Machine-learning estimates, not calculations

When zinc-site potassium neighboring interstitial nitrogen in zincite (ZnO) is calculated with surrogate HSE06 hybrid DFT (remark: shallow levels aren't counted), the transition level above valence band (0/-1) is 1.78 eV.
When the (Cᵢ–Zn(Ga)) defect complex in cubic GaAs is calculated with estimated HSE06 hybrid DFT, the binding energy (positive if they attract) (between neutral defects) is 0.92 eV.
When Mn migration by the interstitial mechanism in ZnSe (F-43m) (zinc-blende, charge +1) is calculated with ML-r2SCAN meta-GGA, the migration barrier is 0.46 eV.
When C on N's site next to interstitial F in wurtzite GaN (P63mc) is calculated with estimated HSE06 hybrid DFT (remark: shallow levels aren't counted), the transition level above valence band (+4/+2) is 0.36 eV.
We ran ML-estimated r2SCAN meta-GGA on diffusion of Al-site Ag via Al vacancies in θ-Al₂O₃ (C2/m, no. 12) (q = -5) and found that its migration barrier is 2.38 eV.
We ran surrogate HSE06 hybrid DFT on W on In's site next to interstitial Mn in bixbyite In2O3 (Ia-3) and found that its binding energy (positive if they attract) (W_In(+3) + Mn_i(+2) → W_In–Mn_i(+5)) is -1.89 eV.
We ran estimated HSE06 hybrid DFT on a complex of interstitial vanadium and interstitial Cu in diamond cubic Si (Fd3̄m, no. 227) and found that its binding energy (positive if they attract) (Cu_i(+1) + vanadium_i(+1) → Cu_i–vanadium_i(+2)) is 0.09 eV.
When Ag on B's site next to Be on B's site in h-BN (P63/mmc) is calculated with surrogate HSE06 hybrid DFT, the binding energy (positive if they attract) (Ag_B(+1) + Be_B(0) → Ag_B–Be_B(+1)) is 1.53 eV.
When Ta on Si's site next to Zr on Si's site in beta-Si3N4 (P63/m) is calculated with ML-predicted HSE06 hybrid DFT, the binding energy (positive if they attract) (Fermi level at the conduction band's bottom) is -0.21 eV.
We ran ML-HSE06 hybrid DFT on the (Te(Ge)–P(Ge)) defect complex in diamond-cubic Ge and found that its binding energy (positive if they attract) (P_Ge(+1) + Te_Ge(+2) + e⁻ → P_Ge–Te_Ge(+2)) is -0.26 eV.
When Ca on Sn's site next to Ta on Sn's site in rutile SnO2 (P42/mnm) is calculated with surrogate HSE06 hybrid DFT, the binding energy (positive if they attract) (Fermi level at mid-gap) is 1.3 eV.
We ran estimated HSE06 hybrid DFT on the (Hf(Ga)–Fe(Ga)) defect complex in β-Ga₂O₃ (C2/m, no. 12) and found that its binding energy (positive if they attract) (Fe_Ga(0) + Hf_Ga(+1) → Fe_Ga–Hf_Ga(+1)) is 0.06 eV.
When the (Naᵢ–N(O)) defect complex in monoclinic HfO₂ is calculated with ML-predicted HSE06 hybrid DFT, the binding energy (positive if they attract) (Fermi level at the conduction band's bottom) is 0.03 eV.
When the (Niᵢ–Fᵢ) defect complex in rutile GeO₂ is calculated with ML-estimated HSE06 hybrid DFT, the binding energy (positive if they attract) (F_i(-1) + Ni_i(+1) → F_i–Ni_i(0)) is 0.8 eV.
We ran ML-estimated HSE06 hybrid DFT on S on O's site next to Y on Si's site in alpha-quartz SiO2 (P3221) (remark: shallow levels aren't counted) and found that its transition level below conduction band (0/-1) is 4.3 eV.
We ran surrogate HSE06 hybrid DFT on the (Si(Hf)–Mg(Zr)) defect complex in ordered Hf₀.₅Zr₀.₅O₂ (Pc, no. 7) (chemically ordered alloy) and found that its binding energy (positive if they attract) (Mg_Zr(-2) + Si_Hf(0) → Mg_Zr–Si_Hf(-2)) is 0.47 eV.